Rough figures, taken from calculations and perturbed at random.

Approximate hybrid DFT (HSE06) metastable E$_{CBM}$ - E(0/+1) for Ti on Si's site next to interstitial H in 4H-SiC (P63mc): 1.2 eV.
Note that the approximate hybrid DFT (HSE06) metastable E$_{CBM}$ - E(-2/-1) for the F$_{i}$–Sc$_{Si}$ complex in 4H-SiC is 1.27 eV.
If you need the metastable E$_{CBM}$ - E(+4/+5) for Sn on Hf's site next to interstitial N in monoclinic HfO2 (P21/c) (remark: Sn_Hf–N_i(+5) may not be converged), approximate hybrid DFT (HSE06) gives about 5.1 eV.
Note that the approximate hybrid DFT (HSE06) metastable E$_{CBM}$ - E(+1/+2) for the O$_{i}$–Si$_{Hf}$ complex in ordered Hf$_{0.5}$Zr$_{0.5}$O$_2$ (Pc, #7, ordered arrangement of the alloy atoms) is about 4.26 eV.
This section concerns Ca on Hf's site next to interstitial F in monoclinic HfO2 (P21/c) (remark: Ca_Hf–F_i(-1) can rearrange into a lower defect; the host may rearrange around Ca_Hf–F_i(-1); Ca_Hf–F_i can rearrange into a lower defect), whose metastable E$_{CBM}$ - E(-2/-1) in approximate hybrid DFT (HSE06) is 3.60 eV.
The approximate hybrid DFT (HSE06) prediction for the metastable E$_{CBM}$ - E(0/+1) of the O$_{N}$–O$_{N}$ complex in BN (F$\bar{4}$3m, #216) is about 2.95 eV.
[approximate hybrid DFT (HSE06)] The metastable E$_{CBM}$ - E(-1/0) for a vacancy of Zn next to a vacancy of Zn in ZnTe (F-43m) (remark: the host may rearrange around v_Zn–v_Zn(0); v_Zn–v_Zn can rearrange into a lower defect) is 1.35 eV.
Entry for the H$_{i}$–V$_{Zr}$ complex in baddeleyite (ZrO$_2$) (remark: the host may rearrange around v_Zr–H_i(0)): approximate hybrid DFT (HSE06) metastable E$_{CBM}$ - E(-1/0) = about 3.43 eV.
Evaluating the metastable E$_{CBM}$ - E(+3/+4) for the Ta$_{Sn}$–N$_{O}$ complex in rutile SnO$_2$ (P4$_2$/mnm, #136) with approximate hybrid DFT (HSE06) gives about 2.6 eV.
The table lists the approximate hybrid DFT (HSE06) metastable E$_{CBM}$ - E(-2/-1) for the Mg$_{Hf}$–Al$_{Hf}$ complex in ordered Hf$_{0.5}$Zr$_{0.5}$O$_2$ (Pc, #7, ordered arrangement of the alloy atoms) (remark: the host may rearrange around Al_Hf–Mg_Hf(-1)) as about 3.56 eV.
The table lists the approximate hybrid DFT (HSE06) metastable E$_{CBM}$ - E(0/+1) for the V$_{Ga}$–Sn$_{Ga}$ complex in monoclinic Ga$_2$O$_3$ (remark: Sn_Ga–v_Ga can rearrange into a lower defect) as 2.8 eV.
In the case of Al on Hf's site next to N on O's site in HfZrO4 (Pc, an ordered alloy), the metastable E$_{CBM}$ - E(0/+1) from approximate hybrid DFT (HSE06) is about 2.43 eV.
The predicted metastable E$_{CBM}$ - E(+1/+2) for the Ga$_{Cd}$–Ga$_{Cd}$ complex in CdTe, using approximate hybrid DFT (HSE06), is 0.4 eV.
The metastable E$_{CBM}$ - E(-2/-1) for an O$_{i}$ center in β-Si$_3$N$_4$ (remark: the host may rearrange around O_i(-2)), according to approximate hybrid DFT (HSE06), is 3.57 eV.
Here the metastable E$_{CBM}$ - E(+4/+5) for the O$_{i}$–Cl$_{O}$ complex in monoclinic ZrO$_2$ (remark: Cl_O–O_i(+5) has rearranged away from the named sites; the host may rearrange around Cl_O–O_i(+5); Cl_O–O_i(+5) may not be converged) is given by approximate hybrid DFT (HSE06) as 4.89 eV.
The metastable E$_{CBM}$ - E(-1/0) that approximate hybrid DFT (HSE06) assigns to N on O's site next to a vacancy of Sc in cubic Sc2O3 (Ia-3) is 2.23 eV.
The metastable E$_{CBM}$ - E(0/+1) that approximate hybrid DFT (HSE06) assigns to a H$_{i}$ center in Si is 0.1 eV.
For a system consisting of Ti vacancy in anatase TiO2 (I41/amd), the approximate hybrid DFT (HSE06) metastable E$_{CBM}$ - E(-4/-3) is 1.96 eV.
